{"formula": "TlBaLaSi3O9", "sg": "P-1", "xc": "ML-r2SCAN and PBEsol+U", "refractive index": 1.82}
{"formula": "CoTiB₂O₆", "sg": "R-3", "xc": "ML-r2SCAN+U and HSE06", "refractive index": 2.02}
{"formula": "SnAg₃PaO₆", "sg": "C2/c", "xc": "ML-r²SCAN", "refractive index": 2.26}
{"formula": "Sr₂SiS₄", "sg": "Pnma", "xc": "ML-HSE", "refractive index": 1.96}
{"formula": "Ag₂Ca₂TeSeF₂", "sg": "P4mm", "xc": "ML-HSE", "refractive index": 2.36}
{"formula": "TiGa₂SrP₄", "sg": "P3₁21", "xc": "ML-r2SCAN, of the electrons alone, at long wavelengths", "refractive index": 3.41}
{"formula": "AsO₂N₂H₄S", "sg": "P-1", "xc": "ML-r2SCAN and r2SCAN+rVV10", "refractive index": 1.83}
{"formula": "SmNbO4", "sg": "C2/c", "xc": "ML-HSE", "refractive index": 2.06}
{"formula": "CaSiW₃O₁₂", "sg": "R3c", "xc": "ML-r²SCAN", "refractive index": 1.86}
{"formula": "MgAg₂BaF₆", "sg": "P2₁/c", "xc": "ML-HSE", "refractive index": 1.566}
{"formula": "InPS4", "sg": "Pnma", "xc": "ML-r²SCAN", "refractive index": 2.27}
{"formula": "NbBaSbO₆", "sg": "P-31c", "xc": "ML-HSE", "refractive index": 1.87}